{"formula": "Sn4BiPd", "sg": "P4/mmm", "xc": "ML-r2SCAN meta-GGA", "average interband ε₂ between 800 and 2500 nm": 60}
{"formula": "Ti3Ir16OsPt6", "sg": "P-4m2", "xc": "ML-r2SCAN meta-GGA", "average interband ε₂ between 800 and 2500 nm": 76}
{"formula": "Th6Mg5Sc14Ru6", "sg": "R-3m", "xc": "ML-r2SCAN meta-GGA", "average interband ε₂ between 800 and 2500 nm": 49}
{"formula": "Cu3Li2Ni", "sg": "P4/mmm", "xc": "ML-r2SCAN meta-GGA", "average interband ε₂ between 800 and 2500 nm": 31}